The numbers that follow are not calculations or measurements: all are machine-learned estimates of what the specified method would give. Some random noise has been added.

In the case of one Sn atom in place of a host Si atom paired with substitutional Bi on the C site at nearest-neighbour distance in SiC (F-43m) (remark: all defects neutral), the binding energy from ML-estimated HSE06 is about -0.2 eV.
ML-estimated HSE06 neutral binding energy (referenced to the two isolated neutral defects, positive if pairing is favoured) for the nearest-neighbour pair of one Au atom in place of a host Ga atom and In at a site normally held by Ga in wurtzite GaN: 1.0 eV.
Our ML-estimated HSE06 estimate of the pairing energy (isolated neutral defects minus neutral pair, positive if bound) for C occupying one As site next to substitutional W on the In site in In0.5Ga0.5As, with In and Ga in alternate (001) planes (the real alloy is mostly random) is about 0.6 eV.
If you need the pair binding energy for a single C atom replacing O and a single Co atom replacing Ga on neighbouring sites in Ga2O3 (remark: all defects neutral), ML-estimated HSE06 gives -0.4 eV.
What does ML-estimated HSE06 give for the neutral binding energy (referenced to the two isolated neutral defects, positive if pairing is favoured) of a defect pair in Hf0.5Zr0.5O2 in hafnia's polar orthorhombic form, with Hf and Zr in alternate (001) planes with one Ag atom in an interstitial position next to an interstitial Ti atom? about 0.1 eV.
As for the V_Ti defect in the first coordination shell of substitutional In on the Ti site in SrTiO3, the association energy (energy released on pairing, with all species neutral) with ML-estimated HSE06 comes out at -1.3 eV.
The short answer is that the ML-estimated HSE06 pair binding energy (neutral charge states, negative if unbound) for the 1NN complex of a single Se vacancy with substitutional Pd on the W site in bulk 2H-WSe2 is about 1.51 eV.
Going by ML-estimated HSE06, the pairing energy (isolated neutral defects minus neutral pair, positive if bound) for the 1NN complex of Li substituting for W with a single vanadium adatom in monolayer WSe2 should be about 3.48 eV.
The ML-estimated HSE06 number for the defect-defect binding energy of a pair of adjacent defects in α-Al2O3 comprising substitutional Ca on the Al site and the Mg_Al substitutional defect (remark: all defects neutral) is 0.3 eV.
